At the ML-r²SCAN+rVV10 level, trigonal SiO2(01-11) covered by TiSi2(010) [Cmcm] (remark: this method failed a lab check) shows a W_sep of 1.9 J/m².
At the ML-r²SCAN+rVV10 with HSE06 band edges level, the Fe2P-type Pd2Si(10-10)/trigonal CaMg2Sb2(0001) interface (remark: this method failed a lab check) shows a ΦBn of 0.8 eV.
At the ML-r²SCAN+rVV10 level, the (10-14) surface of ErBiTe3 [R3m] (remark: 4f levels left out) shows an ionization potential (IP) of 5.1 eV.
At the ML-r²SCAN level, Mg3Zn2CuN4 [P3m1] shows an E_f of -0.4 eV atom⁻¹.